# ML estimates for real and hypothetical materials

We ran ML-DFT (r2SCAN) on the (010) MgTeO4 surface [Pnc2, no. 30] and found that its surface formation energy is 1.24 J m⁻².
When CaAg2ZrS4 [I-42m, no. 121] is calculated with ML-hybrid DFT (HSE06), the optical permittivity ε_opt is 5.11.
When Sr2ZnIrO6 [P63/m, no. 176] is calculated with ML-r2SCANh, the formation enthalpy is -1.99 eV per atom.
When the (001) Zn4SiP4 surface [P-4m2, no. 115] (from the bulk band edges) is calculated with ML-DFT (r2SCAN), the valence band maximum below the vacuum level is 4.39 eV.
We ran ML-DFT (r2SCAN) on the (010) MnTi3O7 surface [P-1, no. 2] (from the bulk band edges) and found that its valence band maximum below the vacuum level is 5.65 eV.
When the hexagonal Ta2AlC (0001)/trigonal CaMg2Sb2 (0001) interface is calculated with ML-r2SCAN+rVV10 (remark: this method failed a lab check), the W_sep is 2.00 J m⁻².
We ran ML-r2SCAN+U and HSE06 on Mn(PF6)2 [I-42d, no. 122] and found that its low-frequency dielectric constant is 4.18.
We ran ML-HSEsol on ordered Ca0.25Ba0.75Te [C2, no. 5] and found that its low-frequency dielectric constant is 12.4.
We ran ML-hybrid DFT (HSE06) on a Nb_Hf center in Hf(SO3)2 [P21/c, no. 14] (remark: further charges may be stable) and found that its (0/-) defect level above the top of the valence band is 4.02 eV.
We ran ML-r2SCAN with HSE06 band edges on PdSb2/Si (001), with Pd segregated at the interface (remark: this method failed a lab check) and found that its n-type SBH is 0.67 eV.
When TiPt3 on Ge(001) is calculated with ML-DFT (r2SCAN), the areal energy density of the interface is 0.54 J m⁻².
When the (001) surface of BaCd2O3 [Cmcm] is calculated with ML-DFT (r2SCAN), the valence band maximum below the vacuum level is 4.42 eV.
We ran ML-DFT (r2SCAN) on the (110) BaNi2Sb4 surface [I4/mmm, no. 139] and found that its surface formation energy is 0.46 J m⁻².
When PdPtAuIn [Pmmm] is calculated with ML-hybrid DFT (HSE06), the predicted electronic band gap is 0.00 eV.
We ran ML-DFT (r2SCAN) on the (110) Zn2SeO5 surface [Cmcm, no. 63] and found that its valence band maximum below the vacuum level is 7.16 eV.
We ran ML-r2SCAN with HSE06's shift on glassy 75HfO2-19SiO2-6MgO (mol%) (remark: a learned potential made the glass; this method failed a lab check) and found that its predicted optical gap E_opt from Tauc extrapolation is 5.67 eV.
We ran ML-r2SCAN+rVV10 on a neutral Vac_S center in Ba2AlNbS6 [R-3m, no. 166] (S-rich limit) and found that its energy of formation is 0.79 eV.
We ran ML-r2SCAN+rVV10 on BL Zr5As2Te4 (remark: this method failed a lab check) and found that its work of separation W_sep is 0.382 J m⁻².
When KNaPbF6 [P-31c, no. 163] is calculated with ML-DFT (r2SCAN), the optical permittivity ε_opt is 1.99.
When Au (001)/ZnF2 (100) is calculated with ML-r2SCAN+rVV10 (remark: this method failed a lab check), the W_sep is 0.39 J m⁻².
We ran ML-DFT (r2SCAN) on the (001) surface of Li10AtClF8 [Pnma] and found that its surface formation energy is 0.23 J m⁻².
When the hexagonal MoC (10-10)/orthorhombic BaTiO3 (010) interface is calculated with ML-r2SCAN+rVV10 (remark: this method failed a lab check), the W_sep is 1.12 J m⁻².
When Ba3AlGa3SiHg [P3m1, no. 156] is calculated with ML-DFT (r2SCAN), the orientation-averaged linear expansion coefficient α(300 K) is 15.9 ×10⁻⁶ K⁻¹.
We ran ML-r2SCAN+rVV10 on a neutral Pt vacancy in Pt31WS32 [Imm2] (Pt-rich) and found that its energy of formation is 0.80 eV.